## monoclinic GaSe2 in C2/m
ML-r²SCAN+rVV10 shifted to the HSE06 gap results
onset of direct absorption at 10 per μm: 2.52 eV